According to ML-r²SCAN+rVV10 with HSE06 band edges, a RbF(100) [Fm-3m]/ZnGa2O4(100) [Fd-3m] heterostructure, lattice match 2 has a valence band offset of the film with respect to the substrate of -0.93 eV. According to ML-r²SCAN+rVV10 with HSE06 band edges, a SrNb2O6(010) [P2_1/c]/BAs(110) [F-43m] heterostructure has a valence band offset of the film with respect to the substrate of -3.73 eV. At the ML-r²SCAN+rVV10 with HSE06 band edges level, Cc Cu2GeS3(010) on P2/c ScNbO4(110) shows a valence band offset of the film with respect to the substrate of 3.31 eV. According to ML-r²SCAN+rVV10 with HSE06 band edges, F-43m ZnSe(100) on P63mc BeO(10-10) has a valence band offset of the film with respect to the substrate of 3.49 eV. According to ML-r²SCAN+rVV10 with HSE06 band edges, a PrAlO3(0001) [R-3c]/OsAs2(010) [Pnnm] heterostructure (remark: 4f levels left out) has a valence band offset of the film with respect to the substrate of -2.48 eV. At the ML-r²SCAN+rVV10 with HSE06 band edges level, an AlSb(100) [F-43m]/MgO(100) [Fm-3m] heterostructure shows a valence band offset of the film with respect to the substrate of 3.88 eV. At the ML-r²SCAN+rVV10 with HSE06 band edges level, a Ba4Ta2O9(0001) [P6_3/m]/GeTe(11-20) [R3m] heterostructure shows a valence band offset of the film with respect to the substrate of -0.50 eV. At the ML-r²SCAN+rVV10 with HSE06 band edges level, a Ca3WO6(010) [P2_1/c]/TiO2(110) [P4_2/mnm] heterostructure shows a valence band offset of the film with respect to the substrate of -0.76 eV. At the ML-r²SCAN+rVV10 with HSE06 band edges level, a ZrO2(101) [P4_2/nmc]/CdTe(110) [F-43m] heterostructure shows a valence band offset of the film with respect to the substrate of -2.95 eV. According to ML-r²SCAN+rVV10 with HSE06 band edges, an AgScO2(01-12) [R-3m]/RbNdS2(0001) [R-3m] heterostructure, lattice match 2 (remark: 4f levels left out) has a valence band offset of the film with respect to the substrate of -2.67 eV. At the ML-r²SCAN+rVV10 with HSE06 band edges level, Fm-3m RbBr(100) on P-4m2 AlInAs2(100) [zincblende (110)] shows a valence band offset of the film with respect to the substrate of -2.57 eV. According to ML-r²SCAN+rVV10 with HSE06 band edges, a MgAl2Se4(0001) [R-3m]/YCuO2(10-10) [P6_3/mmc] heterostructure has a valence band offset of the film with respect to the substrate of 0.31 eV. According to ML-r²SCAN+rVV10 with HSE06 band edges, a ZrO2(100) [Pca2_1]/CsPbBr3(010) [Pnma] heterostructure has a valence band offset of the film with respect to the substrate of -2.66 eV. According to ML-r²SCAN+rVV10 with HSE06 band edges, an AlP(111)B [F-43m]/SrSiO3(11-1) [C2/c] heterostructure has a valence band offset of the film with respect to the substrate of 3.22 eV. According to ML-r²SCAN+rVV10 with HSE06 band edges, a BN(0001) [P6_3/mmc]/Si(110) [Fd-3m] heterostructure, lattice match 2 has a valence band offset of the film with respect to the substrate of -1.65 eV. According to ML-r²SCAN+rVV10 with HSE06 band edges, a Cu3PSe4(010) [Pmn2_1]/ZnAl2Te4(100) [I-4] heterostructure has a valence band offset of the film with respect to the substrate of 1.01 eV.